These calculated values have been blurred a little, so none is exact

approximate HSE06 predicts that S migration by the vacancy mechanism in BeO (space group P63mc) (wurtzite, on O's site, paired with a vacancy of O, charge 0) (remark: At the highest saddle the closed shell isn't the lowest electronic state) has an energy barrier for migration within the (0 0 1) plane of 5 eV. approximate HSE06 gives vacancy-assisted diffusion of substitutional carbon on oxygen sites in polar orthorhombic HfO2 (net charge 0) a migration energy barrier along the [0 0 1] direction of 1.23 eV. approximate r²SCAN predicts that F migration by the interstitial mechanism in SiC (space group P63mc) (4H, charge -1) has an energy barrier for migration within the (0 0 1) plane of 2.36 eV. approximate HSE06 predicts that Cl migration by the interstitial mechanism in TiO2 (space group I41/amd) (anatase, charge -1) has an energy barrier for migration within the (0 0 1) plane of 0.79 eV. approximate r²SCAN gives B migration by the interstitial mechanism in ZrSiO4 (space group I41/amd) (zircon-type, charge -1) a migration barrier for 3D diffusion of 1.35 eV. approximate r²SCAN predicts that argon hopping between interstitial positions in AlN (net charge 0) (remark: r2SCAN's barrier changed by +0.46 eV from the smaller supercell to the larger, so it may not be converged in the cell's size) has an energy barrier for migration within the (0 0 1) plane of 1.04 eV. approximate HSE06 predicts that boron hopping between interstitial positions in rhombohedral YOF (triply positive) (remark: In r2SCAN a form with the displaced host atom further from the guest, or the host further rearranged, lies up to 0.2 eV below the lowest compact form; In r2SCAN the search met a form with two or more host atoms on other elements' sites, 1.2 eV under the path's top) has an energy barrier for migration within the (0 0 1) plane of 0.62 eV.